Estimates, from a fitted model

# ML-estimated formation enthalpy [eV per atom]; ML-estimated highest zone-centre phonon frequency [cm⁻¹]; ML-estimated H_V [GPa]; ML-estimated Debye temperature θ_D [K]
gallium lithium hydride GaLiH4: -0.14, 1901, 1.3, 294
iridium molybdenum boride Ir0.3Mo0.7B [Cmcm]: -0.43, 673, 17, 531
CoH6PO7: -1.44, 3455, 2.9, 483
Mo10O29: -1.93, 1009, 5.3, 415
AlPW: -0.46, 462, 8, 424
TmBr3: -2.16, 212, 0.67, 139
Ca8Cl2O13Tc3: -2.75, 730, 6.2, 432
lithium copper fluoride Li2CuF4: -2.65, 634, 2.8, 456
Cd-Au compound Cd2Au: -0.15, 131, 1.5, 166
rhenium tetrafluoride [I41/a]: -2.13, 716, 3.6, 245
tantalum germanide Ta5Ge3: -0.40, 294, 9, 346
RbClO2F2: -1.09, 922, 0.60, 178
sodium indium fluoride NaInF4: -2.87, 463, 1.4, 352
lanthanum silicide La3Si4: -0.77, 375, 5.5, 338
Al4GeO4: -2.38, 773, 10, 568
Ca-Dy compound Ca2Dy: 0.01, 150, 0.61, 192
hafnium tin oxide HfSnO4 [Pbcn]: -2.92, 779, 10, 490
strontium iron molybdenum selenide Sr2FeMoSe6: -1.11, 301, 2.1, 192
AgK3O8W2: -2.06, 969, 2.5, 225
Ti-Zn compound Ti5Zn13: -0.25, 271, 4.1, 368
Ni2FeP: -0.45, 398, 5.3, 362
Zr-Fe-Rh compound Zr2FeRh: -0.54, 222, 5.1, 304
europium bismuth iodide EuBi2I8: -0.81, 152, 0.62, 105
FeI3: -0.30, 214, 0.9, 120
chromium indium selenide Cr0.9024In0.0376Se: -0.68, 258, 2.8, 230
F3I3Na2O6Sn2: -1.58, 754, 2.1, 221
chromium gallium oxide Cr0.68Ga1.32O3: -2.32, 764, 15, 619
gallium gold selenide GaAuSe3 [Pnma]: -0.36, 280, 1.4, 171
CsAlH4: -0.31, 1809, 1.2, 189
Li-Ga compound Li15Ga4: -0.19, 396, 1.0, 317
titanium oxide Ti6O5 [C2/m]: -2.62, 575, 11, 607
Pr-Zn compound PrZn13: -0.21, 246, 4.1, 356